# Output of a DFT surrogate for known or invented materials

Formula; Symmetry; Case; Theory; Result
AlAsSeS3; P1; temp. 300 K; ML-r²SCAN+rVV10; lattice thermal conductivity κ_pure of isotopically pure material 4.7 W/(m K)
Ba3Bi2; R-3c; -; ML-r²SCAN+rVV10; r2SCAN-BTE orientationally averaged lattice thermal conductivity at room temperature in the isotopically pure limit 0.84 W/(m K)
Cs2PaOBr5; P-62c; temperature: 300; ML-r²SCAN; r2SCAN-BTE orientationally averaged lattice thermal conductivity at room temperature in the isotopically pure limit 0.33 W/(m K)
Ca8V11Ga3O26; Immm; at 300 K; ML-r²SCAN+U; lattice thermal conductivity κ_pure of isotopically pure material 6.5 W/(m K)
YBrO2; R-3m; -; ML-r²SCAN; r2SCAN-BTE orientationally averaged lattice thermal conductivity at room temperature in the isotopically pure limit 7.2 W/(m K)
LuTeBr; Pmmn; temp. 300 K; ML-r²SCAN+rVV10; lattice thermal conductivity κ_pure of isotopically pure material 3.3 W/(m K)
LaY3Te6; P2_1/m; -; ML-r²SCAN+rVV10; r2SCAN-BTE orientationally averaged lattice thermal conductivity at room temperature in the isotopically pure limit 1.89 W/(m K)
MgBeSi2As4; I-4; temp. 300 K; ML-r²SCAN+rVV10; lattice thermal conductivity κ_pure of isotopically pure material 33 W/(m K)
C22H20N4O6; Pnnm; temp. 300 K; ML-r²SCAN+rVV10; lattice thermal conductivity κ_pure of isotopically pure material 1.80 W/(m K)
LuY15O24; C2; temp. 300 K; ML-r²SCAN; lattice thermal conductivity κ_pure of isotopically pure material 11.1 W/(m K)
Al4GeSnAs4; P3m1; -; ML-r²SCAN; r2SCAN-BTE orientationally averaged lattice thermal conductivity at room temperature in the isotopically pure limit 52 W/(m K)
Na4MgCl2O8; P-1; temp. 300 K; ML-r²SCAN; lattice thermal conductivity κ_pure of isotopically pure material 1.60 W/(m K)
lithium gallium telluride (LiGaTe2); Pna2_1; temp. 300 K; ML-r²SCAN; lattice thermal conductivity κ_pure of isotopically pure material 4.7 W/(m K)
KLaSiC2O8; Pmc2_1; temp. 300 K; ML-r²SCAN; lattice thermal conductivity κ_pure of isotopically pure material 1.31 W/(m K)
Na2Mg2SbP; P4mm; temp. 300 K; ML-r²SCAN; lattice thermal conductivity κ_pure of isotopically pure material 2.05 W/(m K)
Rh2Se2IBr; Cm; temp. 300 K; ML-r²SCAN+rVV10; lattice thermal conductivity κ_pure of isotopically pure material 9.9 W/(m K)